Compound & Space group & System & Method & Remark & Result \\
\hline
film of Ba(110) on TaSi$_{2}$(11−21) & - & - & ML-r2SCAN+rVV10 & this method failed a lab check & W$_{sep}$ 1.82 J m-2 \\
MgAl$_{4}$Hg$_{2}$SeS$_{6}$ & Cc, monoclinic & - & ML-r2SCAN+rVV10 & - & electron effective mass 0.46 m_e \\
La2Au3Sn6 & Cmcm & (010) surface & ML-r²SCAN & - & surface energy 0.67 J m-2 \\
ordered ScGa$_{0.25}$Al$_{0.75}$ & Pmma, orthorhombic & - & ML-r²SCAN & - & plasma energy ħω_p 3.03 eV \\